HfSiS/1L-TiS₃ junction by ML-r²SCAN+rVV10 with HSE06 band edges (remark: this method failed a lab check) -> n-SBH 0.30 eV
ReFe₄ (space group No. 87), (120)-oriented surface by ML-r²SCAN -> vacuum work function 4.17 eV
Na₃InCr₂Se₆ (space group No. 12), temperature: 300 by ML-r²SCAN+rVV10 -> r2SCAN-BTE orientationally averaged lattice thermal conductivity at 300 K in the isotopically pure limit 2.85 W m-1 K-1
YCu5 on AlP(001) by ML-r²SCAN -> interfacial energy σ 0.34 J/m²
ZnSiO₂ (space group No. 187), (11-22)-oriented surface by ML-r²SCAN -> r2SCAN-calculated fluorine adsorption energy ΔE_F -1.48 eV
Zr3Au on GaAs(110) by ML-r²SCAN -> interfacial energy σ -0.46 J/m²
TaON glass (31.2 at.% Ta, 50.2 at.% O and 18.6 at.% N) by ML-r²SCAN (remark: a learned potential made the glass) -> formation energy -2.21 eV per atom
Ti₄Pr₃Ge₄ (space group No. 71), (010)-oriented surface by ML-RPBE -> adsorption energy of atomic hydrogen at the GGA-RPBE level -0.83 eV
cubic HfO₂(110) grown on CsPbCl₃(100) by ML-r²SCAN+rVV10 with HSE06 band edges -> VBO (HfO₂ − CsPbCl₃) -2.42 eV
In₀.₃₇₅Al₀.₄₃₇₅Ga₀.₁₈₇₅As/In₀.₅Ga₀.₅As₀.₅P₀.₅, pseudomorphic on InP(110) by ML-HSE06 + spin-orbit coupling (remark: this method failed a lab check) -> CBO (In₀.₅Ga₀.₅As₀.₅P₀.₅ − In₀.₃₇₅Al₀.₄₃₇₅Ga₀.₁₈₇₅As) -0.27 eV
Te-Ga-Sb glass (23 at.% Ga and 16 at.% Sb, balance Te) by an ML model of a learned potential -> ρ 5.49 g cm⁻³
V₂AlC(0001)/AlF₃(10-11) by ML-r²SCAN+rVV10 with HSE06 band edges (remark: this method failed a lab check) -> n-SBH 3.09 eV
K₂BaAgGeP₃ (space group No. 72) by ML-r²SCAN+rVV10 and HSE06 -> static k value 13.4
Sr2CeZnS5 (space group Cmc21), S migration by the vacancy mechanism, charge: -2, path: the easiest by ML-HSE06 on a learned potential's paths -> diffusion barrier 0.83 eV
InTaO₄/1L-MoSe₂ heterojunction by ML-r²SCAN with hybrid band edges (remark: a learned potential made the glass; this method failed a lab check) -> CBO (InTaO₄ − MoSe₂) 0.25 eV
ZrTe₂ (space group No. 164), tellurium vacancy hopping, path: the easiest by ML-r²SCAN+rVV10 on a learned potential's paths -> diffusion barrier 1.47 eV